compound & space group & case & functional & result \\
\hline
cubic thorium selenite (Th(SeO3)2) & Im-3m & - & ML-r²SCAN & ε(0) 10.9 \\
tetragonal Cu4Ni2OsGa5 intermetallic & P4/mmm & - & ML-r²SCAN & ΔEf -0.16 eV per atom \\
orthorhombic titanium ditelluride (TiTe2) & P212121 & - & ML-r2SCAN0 & predicted E_gap 0.40 eV \\
monoclinic CsSe3S3 & C2/c & T/K = 300 & ML-r2SCAN+rVV10 & monoisotopic lattice thermal conductivity 0.46 W/m-K \\
orthorhombic Ag2GeS3(100)/cubic La2O3(110) interface & - & - & ML-r2SCAN+rVV10 with HSE06 band edges & VBM of Ag2GeS3 relative to La2O3 0.88 eV \\
triclinic AlScYLaO6 & P-1 & - & ML-r2SCAN+rVV10 & ΔEf -3.77 eV per atom \\
amorphous MgO–SiO2–Al2O3 (74.5 mol% MgO, 23.5 mol% SiO2, 2 mol% Al2O3) & - & - & an ML model of a learned potential & density 2.85 g/cm3 \\
Sc3Os4Ge13 & Pm-3n & - & ML-r²SCAN & predicted E_gap 0.00 eV \\
tetragonal CaMg14MnO16 (calcium magnesium manganese oxide) & P4/mmm & (101) surface plane, from the bulk band edges & ML-r²SCAN & ionization potential (IP) 3.36 eV \\
tetragonal La5V3O13 (lanthanum vanadium oxide) & P4/mmm & (110) surface plane & ML-r2SCAN+U+rVV10 & ionization potential (IP) 3.46 eV \\
orthorhombic Mn6RuIr intermetallic & Fmmm & (010) surface plane & ML-r²SCAN & E_vac − EF 4.33 eV \\
ruthenium containing dissolved tin at 700 kelvin & - & - & ML-r²SCAN & Gibbs free energy of grain boundary segregation -0.69 eV \\
Tl3CaAl7O13 & R3c & - & ML-r²SCAN & elastic shear modulus 33.9 GPa \\
cubic HoNi3Mn4O12 (holmium nickel manganese oxide) & Im-3 & - & ML-r2SCAN+U & elastic shear modulus 110 GPa \\
monoclinic C9H12O5 & P21 & - & ML-r2SCAN+rVV10 & effective mass of a hole (m*h) 9.9 m0 \\
monoclinic Sr3RhC4 (strontium rhodium carbide) & C2/m & - & ML-r2SCAN+rVV10 & compression modulus 61 GPa \\